Surrogate-model predictions for possibly hypothetical materials

When the junction between β-Al0.75In0.5Ga0.75O3 and β-AlIn0.5Ga0.5O3, pseudomorphic on β-In0.25Ga1.75O3(010) is calculated with an ML model of a dielectric-dependent hybrid with spin–orbit coupling (remark: this method failed a lab check), the hole barrier from the first layer into the second is 0.1 eV.
When the (011) surface of CsTl5Ga6Se12 in P21 is calculated with ML-r2SCAN+rVV10, the ionization energy is 5.1 eV.
When melt-quenched amorphous Al0.62Ba0.38O0.427N0.589 is calculated with ML-r2SCAN+rVV10 (remark: a learned potential made the glass), the density is 4.3 g/cm³.
We ran ML-RPBE on the (101) surface of Y3As2 in Pnma and found that its adsorption energy of O by RPBE is -3.5 eV.